# Approximate values from a learned model for possibly hypothetical materials

Calculations on non-crystalline LaZnTeO<sub>x</sub> (La:Zn:Te = 51:37:12) with ML-r2SCAN+rVV10 (remark: a learned potential made the glass) yield a formation energy of -2.69 eV per atom. With ML-r2SCANh, we obtain for MgAl<sub>2</sub>GeN<sub>4</sub> (Pmn2<sub>1</sub>) a high-frequency dielectric constant of 4.27. With ML-r2SCAN, we obtain for Heusler ScNi<sub>2</sub>Al a bulk modulus of 143 GPa. With ML-r2SCAN+rVV10, we obtain for non-crystalline Al-Hf-O-N (cation ratio Al:Hf = 55:45, N/(N+O) = 0.05) (remark: a learned potential made the glass) a material density of 6.59 g/cc. Calculations on K<sub>2</sub>PtSe<sub>2</sub> (Immm) with ML-r2SCAN+rVV10 yield an estimated band-gap energy of 1.26 eV. Calculations on vacancy-mediated magnesium self-diffusion in Mg<sub>5</sub>Ga<sub>3</sub> (C2/m) (path: the easiest) with ML-r2SCAN on a learned potential's paths yield a diffusion barrier of 0.46 eV. Calculations on the (011) surface of Dy3Ni4Pd4 (Immm) with ML-RPBE yield a RPBE ΔE<sub>ads</sub>(*N) of -0.39 eV. Calculations on NaTaN<sub>2</sub> (Fd-3m) with ML-r2SCANh (remark: without LO-TO splitting) yield a highest optical phonon frequency at Γ of 781 1/cm. With an ML model of a learned potential, we obtain for amorphous Ge17Ga14Se55Te14 a mass density ρ<sub>m</sub> of 4.51 g/cc. With ML-r2SCAN, we obtain for non-crystalline WSiLaO<sub>x</sub> (W:Si:La = 69:19:12) (remark: a learned potential made the glass) a static dielectric constant of 9.5. With an ML model of a dielectric-dependent hybrid+SOC, we obtain for Pb<sub>0.5</sub>Ba<sub>0.5</sub>SnO<sub>3</sub>/LaGaO<sub>3</sub>, pseudomorphic on SrTiO<sub>3</sub>(001) (remark: this method failed a lab check) a conduction band offset of LaGaO<sub>3</sub> with respect to Ba<sub>0.5</sub>Pb<sub>0.5</sub>SnO<sub>3</sub> of 2.27 eV. With an ML model of the study of a defect (r2SCAN+rVV10, against HSE06's band edges), we obtain for interstitial H in GaTe (C2/m) (remark: further charges may be stable) a defect formation energy at mid-gap under the most favorable growth conditions of 1.64 eV. Calculations on Fm-3m PbSe(100) on Pnma BaSi2O5(100) with ML-r2SCAN+rVV10 with HSE06 band edges yield a valence band offset of PbSe with respect to BaSi<sub>2</sub>O<sub>5</sub> of 3.24 eV. With ML-r2SCAN+rVV10, we obtain for a stack of two InCuP<sub>2</sub>Se<sub>6</sub> monolayers (remark: this method failed a lab check) an interfacial work of separation of 0.276 J/m^2. Calculations on LaNi<sub>4</sub>Au (P-6m2) with ML-r2SCAN yield an elastic shear modulus of 58 GPa. With ML-r2SCAN, we obtain for HfTa<sub>5</sub>Ge<sub>6</sub>Sb<sub>5</sub>Te (P4mm) a bulk modulus of 126 GPa. Calculations on KNaLa<sub>4</sub>Ge<sub>2</sub>Te<sub>3</sub> (P3m1) with ML-PBEsol yield an estimated band-gap energy of 0.00 eV. With ML-r2SCAN, we obtain for LuB<sub>2</sub>/Si(110), with Zn segregation an interfacial energy γ of 1.09 J/m^2. With ML-r2SCAN+rVV10 with HSE06 band edges, we obtain for the In(001)/ML WSe<sub>2</sub> contact (remark: this method failed a lab check) a barrier height Φ<sub>Bn</sub> of 0.67 eV. Calculations on substitutional copper on the zinc site in Zn<sub>3</sub>Te<sub>2</sub>S (Cc) (at the defect's most favorable μ limit) with ML-r2SCAN+rVV10 with HSE06 band edges (remark: further charges may be stable) yield a formation energy (E<sub>F</sub> = E<sub>g</sub>/2) of -0.07 eV. Calculations on N migration by the vacancy mechanism in ScN (Fm-3m) (charge: -3, path: the easiest) with ML-r2SCAN on a learned potential's paths yield a diffusion barrier of 3.49 eV. With ML-r2SCAN+rVV10, we obtain for the TaN(100)/ML antimonene contact an unrelaxed work of separation W<sub>sep</sub> of 2.28 J/m^2. With ML-r2SCAN, we obtain for non-crystalline SiLaMgO<sub>x</sub> (Si:La:Mg = 45:32:23) (remark: a learned potential made the glass) an estimated gap with tail states of 4.46 eV. With ML-r2SCAN+rVV10 with HSE06 band edges, we obtain for InPO<sub>4</sub>(112) (Cmcm) covered by Ni<sub>3</sub>N(0001) (P6<sub>3</sub>22) (remark: this method failed a lab check) a barrier height Φ<sub>Bn</sub> of 1.30 eV.